Estimated by a model fitted to DFT

{"compound": "V(110)/V-terminated VB2(0001) (aluminium diboride structure) interface", "method": "surrogate r2SCAN+rVV10", "remark": "this method has passed no lab check, and failed one on pairs that react", "ideal work of separation (W_sep) [J m⁻²]": 5.48}
{"compound": "P63/mcm Hf5Ge3(10-10) on Pnma YScO3(001)", "method": "surrogate r2SCAN+rVV10", "remark": "this method failed a lab check: work of separation", "separation work [J m⁻²]": 2.79}
{"compound": "R-3 ZnSnF6(01-12) on R-3m Ba3As2O8(0001)", "method": "surrogate r2SCAN+rVV10", "separation work [J m⁻²]": 0.31}
{"compound": "P63/mmc Tc(0001) on R-3m Sb2Te3(0001)", "method": "surrogate r2SCAN+rVV10", "remark": "this method failed a lab check: work of separation", "separation work [J m⁻²]": 1.77}
{"compound": "P21/m TaSe3(10-1) on P213 PtAl(111)", "method": "surrogate r2SCAN+rVV10", "separation work [J m⁻²]": 0.86}
{"compound": "Fm-3m Au(111) on Fd-3m LaRu2(100)", "method": "surrogate r2SCAN+rVV10", "separation work [J m⁻²]": 2.77}
{"compound": "Bi2Ru2O7(100)/Ni2Si(100) junction", "method": "surrogate r2SCAN+rVV10", "separation work [J m⁻²]": 2.13}
{"compound": "PbI2(0001) [4H polytype]/MgTiO3(0001) junction", "method": "surrogate r2SCAN+rVV10", "separation work [J m⁻²]": 0.3}
{"compound": "PdHg(101)/BaAgP(10-10) junction", "method": "surrogate r2SCAN+rVV10", "remark": "this method failed a lab check: work of separation", "separation work [J m⁻²]": 1.05}
{"compound": "Ta(110)/SrTl(100) junction", "method": "surrogate r2SCAN+rVV10", "separation work [J m⁻²]": 2.4}
{"compound": "TiO(20-1)/AgLaOS(102) junction", "method": "surrogate r2SCAN+rVV10", "remark": "this method failed a lab check: work of separation", "separation work [J m⁻²]": 1.67}
{"compound": "Ni(001)/Ta2O5(110) (B-type pentoxide structure) interface", "method": "surrogate r2SCAN+rVV10", "remark": "this method failed a lab check: a work of adhesion's change between two substrates", "ideal work of separation (W_sep) [J m⁻²]": 1.47}
{"compound": "BaS(100)/SrSe(100) junction", "method": "surrogate r2SCAN+rVV10", "separation work [J m⁻²]": 0.95}
{"compound": "YbIn(110)/monoclinic MoO2(100) junction", "method": "surrogate r2SCAN+rVV10", "separation work [J m⁻²]": 2.04}
{"compound": "FeCo(110)/PtTe(0001) junction", "method": "surrogate r2SCAN+rVV10", "separation work [J m⁻²]": 1.95}
{"compound": "P63/mmc Ti3SiC2(0001) on Pm-3m LaB6(111)", "method": "surrogate r2SCAN+rVV10", "separation work [J m⁻²]": 3.9}
{"compound": "SrAgP(0001)/PbS(111) junction", "method": "surrogate r2SCAN+rVV10", "separation work [J m⁻²]": 2.06}
{"compound": "Pd(111)/Y2Si2O7(110) (thortveitite structure) interface", "method": "surrogate r2SCAN+rVV10", "remark": "this method failed a lab check: a work of adhesion's change between two substrates", "ideal work of separation (W_sep) [J m⁻²]": 1.1}
{"compound": "HfRu(110)/SnSe(100) (Pnma) junction", "method": "surrogate r2SCAN+rVV10", "remark": "this method failed a lab check: work of separation", "separation work [J m⁻²]": 1.95}
{"compound": "BaF2(110)/cubic LaAlO3(110) junction", "method": "surrogate r2SCAN+rVV10", "separation work [J m⁻²]": 0.88}
{"compound": "fcc Co(100)/LaPb3(100) junction", "method": "surrogate r2SCAN+rVV10", "separation work [J m⁻²]": 2.68}
{"compound": "Nb3B2(100)/NaBr(100) junction", "method": "surrogate r2SCAN+rVV10", "remark": "this method failed a lab check: work of separation", "separation work [J m⁻²]": 0.7}
{"compound": "MgGeN2(010)/Cu3TaS4(110) junction", "method": "surrogate r2SCAN+rVV10", "separation work [J m⁻²]": 0.85}
{"compound": "Sc(0001)/SrSnO3(001) (orthorhombic perovskite structure) interface", "method": "surrogate r2SCAN+rVV10", "remark": "this method failed a lab check: a work of adhesion's change between two substrates", "ideal work of separation (W_sep) [J m⁻²]": 5.17}
{"compound": "BeS(100)/ScNbO4(110) junction", "method": "surrogate r2SCAN+rVV10", "separation work [J m⁻²]": 1.44}
{"compound": "Nb5Se4(100)/Cr2AlC(0001) junction", "method": "surrogate r2SCAN+rVV10", "separation work [J m⁻²]": 2.13}
{"compound": "MoB(001)/Ca4Al6O13(100) junction", "method": "surrogate r2SCAN+rVV10", "remark": "this method failed a lab check: work of separation", "separation work [J m⁻²]": 1.08}
{"compound": "TiRe(110)/AlGaN2(010) [wurtzite (10-10)] junction", "method": "surrogate r2SCAN+rVV10", "remark": "this method failed a lab check: work of separation", "separation work [J m⁻²]": 3.2}
{"compound": "Pb(111)/Nb4O5(101) junction", "method": "surrogate r2SCAN+rVV10", "separation work [J m⁻²]": 1.27}
{"compound": "I4/mmm ZrH2(112) on P4/mbm YB4(001)", "method": "surrogate r2SCAN+rVV10", "separation work [J m⁻²]": 3.56}
{"compound": "Si2CN4(100)/Ca4Bi2O(001) junction", "method": "surrogate r2SCAN+rVV10", "separation work [J m⁻²]": 0.94}
{"compound": "CoGe2(201)/VIr3(110) junction", "method": "surrogate r2SCAN+rVV10", "separation work [J m⁻²]": 4.26}